Pb2LuAl3O8(310) surface (Pn-3m) by ML-r2SCAN meta-GGA -> ionization potential 5.25 eV
GaGe3N5 (P31c) by ML-r2SCAN meta-GGA -> mean linear thermal expansion at 300 K 3.0 ppm/K
amorphous Ge25Si15Te21Se39 by ML-r²SCAN+rVV10 (remark: a learned potential made the glass) -> Young's modulus 19.5 GPa
Ca3N2 (Ia-3), at 300 K by ML-r2SCAN meta-GGA -> isotopically pure lattice thermal conductivity 7.0 W/(m K)
non-crystalline NbZrPbTiOx (Nb:Zr:Pb:Ti = 52:22:21:5) by ML-r²SCAN+rVV10 (remark: a learned potential made the glass) -> formation energy -2.86 eV/atom
NbTe4I (P-1) by ML-r²SCAN+rVV10 -> hole mass 1.15 m_e
interface between Os3Nb and a-ZrO2 by ML-r2SCAN meta-GGA (remark: a learned potential made the glass; this method failed a lab check) -> effective work function 4.30 eV
LiI3 (P2/c) by ML-r²SCAN+rVV10 -> predicted band gap 1.38 eV
barium pyroborate (Ba2B2O5) (Immm) by ML-r2SCAN meta-GGA (remark: without LO-TO splitting) -> highest zone-center phonon frequency 1390 cm⁻¹
Ca2Hf3Se8 (C2/m) by ML-HSE06 hybrid DFT -> predicted band gap 1.84 eV
Sc3Pt2Au4 (I41/amd) by ML-r2SCAN meta-GGA -> formation energy -0.94 eV per atom
Y3FeO6 (Cmc21) by ML-r2SCAN meta-GGA (remark: without LO-TO splitting) -> highest zone-center phonon frequency 662 cm⁻¹